# Neural-network predictions

formula & space group & theory & bulk modulus [GPa] \\
\hline
B6 Ta4 V1 & Cmmm & ML-r²SCAN & 305 \\
As3 Ca4 & I-43d & ML-r²SCAN+rVV10 & 50.1 \\
Ta9Pt8AuNb2Ge7 & P3m1 & ML-r²SCAN & 198 \\
Ga1 Mg1 Sc3 Tc15 Zr4 & P3m1 & ML-GGA-PBEsol & 211 \\
Pt1 Rh1 Ta2 & P4/mmm & ML-r²SCAN & 266 \\
C$_{8}$H$_{7}$TlO$_{2}$Se & P2$_{1}$ & ML-r²SCAN+rVV10 & 13.2 \\
Fr2 Ge3 Mn3 Se15 Sr6 & P3 & ML-r²SCAN+rVV10 & 33.6 \\
Ag2 Ba1 In1 Te4 & I-42m & ML-r²SCAN+rVV10 & 39.7 \\